Estimates from a network trained on simulations.

We ran ML-r2SCAN with HSE06 band edges on LaTe on AlN(10-10) (remark: this method failed a lab check) and found that its electron barrier is 2.1 eV.
We ran ML-r2SCAN+rVV10 on P42/mnm MgTa2O6(100) on Cc Cu2GeSe3(010) (remark: this method failed a lab check) and found that its work of separation is 0.6 J/m².
We ran ML-DFT-r2SCAN on Mn3Ti/amorphous Al2O3 (remark: a learned potential made the glass) and found that its unrelaxed work of separation is 3.0 J/m².
When O vacancy (V_O) diffusion in nickel aluminum oxide spinel (ion charge: -2, path: the easiest) is calculated with ML-r2SCAN on a learned potential's paths, the migration barrier is 1.0 eV.
When the (01-1) surface of Rh2V2O7 (space group P-1) (from the bulk band edges) is calculated with ML-r2SCAN+U, the ionization potential is 5.8 eV.
When KAg2NbSe4 (space group Ama2) is calculated with an ML model of an optimally tuned hybrid, the predicted band gap is 2.7 eV.
When BaNb/amorphous SiO2 is calculated with ML-DFT-r2SCAN (remark: a learned potential made the glass; this method failed a lab check), the effective work function is 2.8 eV.
When tetragonal Cu30 Ni1 Rh1 (space group P4/mmm, tetragonal) is calculated with ML-DFT-r2SCAN, the plasma frequency is 6.1 eV.
When BaEu2CdS4 (space group Cm) is calculated with ML-DFT-r2SCAN, the hole mass is 15 m_e.
When monoclinic Ca2 Co6 Si1 (space group C2/m, monoclinic) is calculated with ML-DFT-r2SCAN, the bulk modulus is 103 GPa.
We ran ML-DFT-r2SCAN on the (111) surface of La2Ag3In (space group Fmmm) and found that its surface energy is 0.8 J/m².
When CsMgAsO4 (space group R-3) is calculated with ML-DFT-r2SCAN, the predicted band gap is 4.6 eV.
We ran ML-DFT-r2SCAN on rhombohedral C7 Ga5 Ru6 Y3 Zn6 (space group R-3m, rhombohedral) and found that its shear modulus is 80 GPa.
When the (111) facet of orthorhombic Cu2 La3 Sn3 (space group Cmcm, orthorhombic) is calculated with ML-DFT-r2SCAN, the surface energy is 0.9 J/m².
We ran ML-r2SCAN+rVV10 on the (110) facet of cubic boron antimonide and found that its ionization potential is 4.9 eV.
We ran ML-DFT-r2SCAN on As0.39Te0.24Ge0.2Zn0.17 glass (remark: a learned potential made the glass) and found that its static dielectric constant is 19.
We ran ML-r2SCAN+rVV10 on silicon aluminum oxynitride glass (Si0.55Al0.45O1.381N0.263) (remark: a learned potential made the glass) and found that its density is 2.7 g/cm³.
We ran ML-r2SCAN with hybrid band edges on a film of amorphous AlPO4 on InAs (remark: a learned potential made the glass; this method failed a lab check) and found that its electron barrier is 5.1 eV.
When Si incorporated on the N sublattice in cubic ordered Sc0.25Al0.75N (space group P-43m, cubic) (in the growth limit that most favours this defect) is calculated with ML-r2SCAN with HSE06 band edges (remark: further charges may be stable), the formation energy with Fermi level in mid gap is 4.4 eV.
We ran ML-HSE06 with spin-orbit coupling where it matters, averaged at 300 K, over all directions on orthorhombic Pr1 S3 Sc1 (space group Pnma, orthorhombic) and found that its mean hole mass in HSE06 is 0.6 mₑ.
We ran ML-DFT-r2SCAN on the (100) facet of orthorhombic Al1 Ge2 Pt4 Sn1 (space group Cmc21, orthorhombic) and found that its surface energy is 1.2 J/m².
When amorphous In62Zn34Ge4 oxide is calculated with ML-r2SCAN+rVV10 (remark: a learned potential made the glass), the density is 6.5 g/cm³.
We ran ML-DFT-r2SCAN on orthorhombic Al1 Au3 Cd1 (space group Cmcm, orthorhombic) and found that its plasma frequency is 6.8 eV.
We ran ML-r2SCAN+rVV10 with HSE06 band edges on BaWO4(001) with a Sn(100) overlayer and found that its electron barrier is 2.1 eV.